These calculated values have been blurred a little, so none is exact

β-Si3N4 [P63/m], C on Si's site next to a vacancy of Si | approximate hybrid DFT (HSE06) (remark: C_Si–v_Si(+1) can rearrange into a lower defect; the host may rearrange around C_Si–v_Si(+1); C_Si–v_Si can rearrange into a lower defect; v_Si can rearrange into a lower defect) | pair binding energy ((C_Si-Vac_Si)^{+} formed from C_Si^{+} + Vac_Si^{0}, positive if bound): 2.84 eV
Cu2O [Pn-3m], N–Na complex (N_O–Na_Cu) | approximate hybrid DFT (HSE06) | pair binding energy ((N_O-Na_Cu)^{0} formed from N_O^{0} + Na_Cu^{0}, positive if bound): -0.28 eV